Surrogate-model predictions

Compound	Space group	System	Functional	Result
sapphire (alumina)	-	As on the O site complexed with Na on the Al site (As_O–Na_Al)	surrogate HSE06 hybrid DFT	binding energy of the complex (positive means attraction) for As_O••• + Na_Al× -> (As_O–Na_Al)••• 5.01 eV
monoclinic zirconia	-	In on the Zr site complexed with Si on the Zr site (In_Zr–Si_Zr)	ML-predicted HSE06 hybrid DFT	binding energy of the complex (positive means attraction) for In_Zr′ + Si_Zr′ -> (In_Zr–Si_Zr)′′ 0.12 eV
rhombohedral perovskite lanthanum aluminate	-	Mo on the Al site complexed with Sb on the La site (Mo_Al–Sb_La)	ML-predicted HSE06 hybrid DFT	binding energy of the complex (positive means attraction) for Mo_Al× + Sb_La′′ -> (Mo_Al–Sb_La)′′ 0.76 eV
beta-gallium oxide	C2/m, #12	La on the Ga site complexed with Mo on the Ga site (La_Ga–Mo_Ga)	surrogate HSE06 hybrid DFT	binding energy of the complex (positive means attraction) for Fermi level at the host's own trapped hole's level -0.19 eV
baddeleyite-type hafnium oxide	-	Lu on the Hf site complexed with Cr in an interstitial position (Lu_Hf–Cr_i)	estimated HSE06 hybrid DFT	binding energy of the complex (positive means attraction) for Lu_Hf′ + Cr_i• -> (Lu_Hf–Cr_i)× 0.43 eV
α-quartz SiO2	P3221	Si on O's site next to a vacancy of O	surrogate HSE06 hybrid DFT	binding energy of the complex (positive means attraction) for Si_O′′ + Va_O× -> (Si_O–Va_O)′′ 1.35 eV
zinc selenide	-	Cd on the Zn site complexed with O on the Se site (Cd_Zn–O_Se)	ML-estimated HSE06 hybrid DFT	binding energy of the complex (positive means attraction) for Cd_Zn× + O_Se× -> (Cd_Zn–O_Se)× 0.26 eV
wurtzite GaN	P63mc	interstitial C next to interstitial Ga	estimated HSE06 hybrid DFT	binding energy of the complex (positive means attraction) for C_i× + Ga_i••• -> (C_i–Ga_i)••• 1.46 eV
bixbyite In2O3	Ia-3	C on In's site next to Te on O's site	ML-HSE06 hybrid DFT	binding energy of the complex (positive means attraction) for C_In• + Te_O•• -> (C_In–Te_O)••• 1.64 eV
wurtzite BeO	P63mc	Cd on Be's site next to Ni on Be's site	ML-HSE06 hybrid DFT	binding energy of the complex (positive means attraction) for Fermi energy at the valence band edge -0.7 eV
cubic Y2O3	Ia-3	Ag on Y's site next to Sn on Y's site	ML-HSE06 hybrid DFT	binding energy of the complex (positive means attraction) for neutral pair from neutral constituents 3.88 eV
HfZrO4	Pc	La on Zr's site next to interstitial Co, an ordered alloy	ML-HSE06 hybrid DFT	binding energy of the complex (positive means attraction) for Fermi energy at mid-gap 0.48 eV
3C-silicon carbide	F-43m, #216	Ga on the Si site complexed with Ge on the C site (Ga_Si–Ge_C)	ML-estimated HSE06 hybrid DFT	binding energy of the complex (positive means attraction) for Ga_Si× + Ge_C• -> (Ga_Si–Ge_C)• 0.83 eV
zinc oxide	-	Sn on the Zn site complexed with Ti on the Zn site (Sn_Zn–Ti_Zn)	ML-HSE06 hybrid DFT	binding energy of the complex (positive means attraction) for Fermi energy at the valence band edge -1.61 eV
beta-silicon nitride	P63/m, #176	C on the Si site complexed with K in an interstitial position (C_Si–K_i)	estimated HSE06 hybrid DFT	binding energy of the complex (positive means attraction) for C_Si× + K_i• -> (C_Si–K_i)• 0.77 eV
cadmium telluride	-	F on the Te site complexed with Cr in an interstitial position (F_Te–Cr_i)	ML-predicted HSE06 hybrid DFT	binding energy of the complex (positive means attraction) for F_Te• + Cr_i× + e⁻ -> (F_Te–Cr_i)× 0.68 eV
α-tin monoxide	-	Al on the Sn site complexed with La on the Sn site (Al_Sn–La_Sn)	surrogate HSE06 hybrid DFT	binding energy of the complex (positive means attraction) for neutral pair from neutral constituents 0.75 eV
ceria (CeO2)	-	Mn on Ce's site next to interstitial F	ML-estimated HSE06 hybrid DFT	binding energy of the complex (positive means attraction) for Mn_Ce′′′ + F_i′ -> (Mn_Ce–F_i)′′′′ 0.06 eV
cubic scandium oxide	-	Co in an interstitial position complexed with K in an interstitial position (Co_i–K_i)	estimated HSE06 hybrid DFT	binding energy of the complex (positive means attraction) for Co_i••• + K_i• -> (Co_i–K_i)•••• -0.58 eV
aluminum nitride	-	H in an interstitial position complexed with a N interstitial (H_i–N_i)	ML-HSE06 hybrid DFT	binding energy of the complex (positive means attraction) for H_i′ + N_i′′′ -> (H_i–N_i)′′′′ -0.71 eV
hexagonal La2O3	P-3m1	Al on La's site next to Si on O's site	ML-predicted HSE06 hybrid DFT	binding energy of the complex (positive means attraction) for neutral pair from neutral constituents 1.32 eV
zircon-type hafnium silicate	-	C on the O site complexed with Ti on the Hf site (C_O–Ti_Hf)	ML-predicted HSE06 hybrid DFT	binding energy of the complex (positive means attraction) for C_O•• + Ti_Hf× -> (C_O–Ti_Hf)•• 1.46 eV
Si2N2O	Cmc21	O on N's site next to interstitial Fe	surrogate HSE06 hybrid DFT	binding energy of the complex (positive means attraction) for Fermi energy at the valence band edge -1.62 eV
gallium arsenide	-	Y on the Ga site complexed with Zr on the Ga site (Y_Ga–Zr_Ga)	ML-predicted HSE06 hybrid DFT	binding energy of the complex (positive means attraction) for neutral pair from neutral constituents 0.02 eV
diamond cubic Si	Fd-3m	Ti on Si's site next to interstitial Na	ML-predicted HSE06 hybrid DFT	binding energy of the complex (positive means attraction) for neutral pair from neutral constituents 0.18 eV
rutile germanium dioxide	-	Mo on the Ge site complexed with Sb on the Ge site (Mo_Ge–Sb_Ge)	ML-predicted HSE06 hybrid DFT	binding energy of the complex (positive means attraction) for neutral pair from neutral constituents 0.16 eV
gallium phosphide	-	Ca on the Ga site complexed with La on the Ga site (Ca_Ga–La_Ga)	ML-HSE06 hybrid DFT	binding energy of the complex (positive means attraction) for Ca_Ga′ + La_Ga× -> (Ca_Ga–La_Ga)′ -0.05 eV
c-boron nitride	-	As on the B site complexed with P on the B site (As_B–P_B)	ML-predicted HSE06 hybrid DFT	binding energy of the complex (positive means attraction) for As_B× + P_B× -> (As_B–P_B)× 1.25 eV
magnesium oxide	-	Li on the Mg site complexed with an O-on-Mg antisite (Li_Mg–O_Mg)	ML-predicted HSE06 hybrid DFT	binding energy of the complex (positive means attraction) for Li_Mg′ + O_Mg• -> (Li_Mg–O_Mg)× 0.92 eV
diamond (carbon)	-	substitutional P impurity complexed with Li in an interstitial position (P_C–Li_i)	estimated HSE06 hybrid DFT	binding energy of the complex (positive means attraction) for neutral pair from neutral constituents 2.61 eV